ScF3(110) [Pm-3m]/Bi2MoO6(100) [Pca2_1] heterojunction
functional: ML-r²SCAN+rVV10 with HSE06 band edges
valence band step from Bi2MoO6 to ScF3: -2.79 eV

In3PS3 (Pnna), (010) surface
functional: ML-r²SCAN+rVV10
surface energy σ: 0.56 J m⁻²

Cl7 Gd1 Mg2 (No. 14)
functional: ML-HSE06
high-frequency relative permittivity: 2.95

Pd2SeS (Cmm2), (110) surface
functional: ML-r²SCAN+rVV10
surface energy σ: 0.82 J m⁻²

Zn2V2O7(021) [C2/m] on Cu2ZnSnS4(100) [I-4]
functional: ML-r²SCAN+rVV10
remark: this method failed a lab check
W_sep: 0.73 J m⁻²

ordered BeSnAs0.5P1.5 (No. 7)
functional: ML-G0W0 with spin-orbit coupling
estimated VBM–CBM gap: 1.53 eV

(B3As4H16)(BF4) (P21/m), (10-3) surface
functional: ML-r²SCAN+rVV10
ionization potential: 6.87 eV

Cd1 Li8 Ni3 Y2 Zr5 (No. 1)
functional: ML-r2SCAN
heat of formation: -0.08 eV/atom